A fitted model's guesses for materials that may not exist (not simulated directly)

Crystal	Symmetry	Method	Estimated Eg [eV]
SiO(SeO3)	No. 62	ML-DD-r2SCANH with spin-orbit coupling	7.73
NaY5Mg4W4O24	Cm	ML-HSE	4.50
magnesium titanium oxide (Mg2Ti2O5)	No. 123	ML-HSE	0.06
Mg3MoN4	Pmm2	ML-HSE	2.54